compound  space group  method  average electron effective mass [m_0]
SrMg2WO6  R3  ML-r²SCAN  4.1
Fe2Cr2O9  P-1  ML-r2SCAN+U  13.5
Rb2TiV2O8  P4bm  ML-r2SCAN+U  5.8
Tl3TaGe3Te  R3m  ML-r2SCAN+rVV10  0.47
Fe3TiSi2(AsO4)6  R3  ML-r2SCAN+U  23.3
Cs6PdTa4Cl4F24  P-1  ML-r2SCAN+rVV10  47
Na3CeY2S6  C2/m  ML-r2SCAN+rVV10  0.85
KTi2(PaO4)3  R-3c  ML-r2SCAN+U  12.2